Estimated by a model fitted to DFT

Pmmn Cu3Sn(100) on an I4/mmm TiH2(101) substrate by surrogate r2SCAN+rVV10 → work per unit area to separate the interface into two free surfaces 1.7 J m-2
Ir(001)/RuSi(110) (caesium chloride type) by surrogate r2SCAN+rVV10 (remark: this method has passed no lab check, and failed one on pairs that react) → reversible work per unit area to separate the interface into two free surfaces 4.7 J m-2
R-3m As(0001) on a C2/m Y2Si2O7(110) substrate by surrogate r2SCAN+rVV10 (remark: this method failed a lab check: work of separation) → work per unit area to separate the interface into two free surfaces 0.5 J m-2
P4/mbm Ta3B2(100) on a Pm-3m HfRu(100) substrate by surrogate r2SCAN+rVV10 → work per unit area to separate the interface into two free surfaces 6.3 J m-2
Fm-3m PtIn2(111) on Fm-3m Co2MnGa(110) by surrogate r2SCAN+rVV10 → work per unit area to separate the interface into two free surfaces 2.3 J m-2
F-43m ZnS(111)B on a R-3m Bi2Te3(0001) substrate by surrogate r2SCAN+rVV10 → work per unit area to separate the interface into two free surfaces 0.3 J m-2
R-3c AlF3(01-12) on P41212 SiO2(100) by surrogate r2SCAN+rVV10 → work per unit area to separate the interface into two free surfaces 1.9 J m-2
Pm-3m NiAl(110) on R-3 Pd20Te7(01-12) by surrogate r2SCAN+rVV10 → work per unit area to separate the interface into two free surfaces 2.8 J m-2